Wherever a method is named below, the value is a machine-learned estimate of what it would give, not a calculation or measurement. Some random noise has been added.

With exchange and correlation described by ML-predicted HSE06, the defect-pair binding energy (all species neutral, positive for attraction) for a pair of adjacent defects in polar orthorhombic HfO2 comprising the vanadium interstitial and a single Zr atom replacing Hf is 1.15 eV.
For reference, the ML-predicted HSE06 binding energy (neutral pair relative to its separate neutral parts, positive if bound) for a single Cl interstitial adjacent to the Sb_N substitutional defect in AlN (P63mc) is about 0.4 eV.
ML-predicted HSE06 | Si with substitutional Mn on the Si site sitting right next to the C_i defect (remark: all defects neutral) | defect-defect binding energy | 2.3 eV
Our ML-predicted HSE06 estimate of the total complex binding energy (summed formation energies of the neutral constituents minus that of the neutral cluster) for a complex of one vacancy and three In and one Te on adjoining lattice sites in Si (Fd-3m) is 7.5 eV.
Using ML-predicted r2SCAN+rVV10, we find that the interfacial work of separation (both surfaces relaxed, impurity retained by the one that binds it more strongly) for the Au(111)-on-C49-type TiSi2(010) interface carrying 8.0 S atoms per square nanometre (remark: this method has passed no lab check, and failed one on pairs that react) is 0.4 J/m².
For the relaxed film-substrate work of separation of an overlayer of Cu(001) on SiC(11-20) (4H structure) with O at a dose of 2.8e14 cm^-2 at the buried interface (remark: not checked against measurements), ML-predicted r2SCAN yields 2.6 J/m².
In this work, the pair binding strength (energy by which the neutral pair lies below its separate neutral constituents) for the nearest-neighbour pair of an extra Cu atom between lattice sites and a single Ru interstitial in SiGe, ordered as zinc blende (the real alloy is random) at the ML-predicted HSE06 level is 0.8 eV.
Note on one Te atom in place of a host S atom as a nearest neighbour of an extra Al atom on the monolayer in monolayer MoS2: neutral-pair binding energy with ML-predicted HSE06 is 0.4 eV.
The predicted pair binding energy for the nearest-neighbour configuration of one Nb atom in an interstitial position and an extra Sc atom between lattice sites in Si2N2O (remark: all defects neutral), using ML-predicted HSE06, is 1.1 eV.
ML-predicted HSE06 puts the association energy (energy released on pairing, with all species neutral) for interstitial Sc paired with the As-on-N substitution at nearest-neighbour distance in Si2N2O (Cmc21) at about 0.7 eV.
Checked the ML-predicted r2SCAN segregation energy (final minus initial energy as the dopant leaves the semiconductor interior for the best interface site) for As substituting for Si located at the Si(110)/MoNi3 (relaxed from COD 1522820) boundary (remark: an idealized interface) and got -0.5 eV.
